Calculated results with some random noise added

Within approximate hybrid DFT (HSE06), indium replacing hafnium neighboring strontium replacing hafnium in monoclinic hafnia in P2_1/c (remark: the host may rearrange around In_Hf–Sr_Hf(+2); the host may rearrange around In_Hf(+1); the host may rearrange around Sr_Hf(+2)) is found to have a binding energy of the complex for Fermi level at the host's own trapped hole's level (positive if bound) of -0.22 eV.

Within approximate DFT (r2SCAN), migration of the Al_{Si}–Vac_{Si} pair in silicon carbide (SiC) in P6_3mc (4H, charge state -1, unpaired electrons: 2) is found to have a migration energy barrier Em parallel to the (0 0 1) plane of 4.49 eV.